# Properties predicted by machine learning

ML-r2SCAN predicts that a neutral missing mercury atom in Na$_3$Li$_3$Er$_9$AgHg$_6$ [Cmmm] (Hg-rich) has an E$_{form}$ of 1.95 eV.
ML-r2SCAN predicts that a neutral missing barium atom in BaAu$_2$SiS$_4$ [C222$_1$] (Ba-rich) has an E$_{form}$ of 6.52 eV.
ML-r2SCAN gives a neutral missing germanium atom in KCuGeS$_3$ [P222$_1$] (Ge-rich) an E$_{form}$ of 2.36 eV.
ML-r2SCAN predicts that a neutral In vacancy in GaCu4In [F-43m] (In-rich) has an E$_{form}$ of 1.22 eV.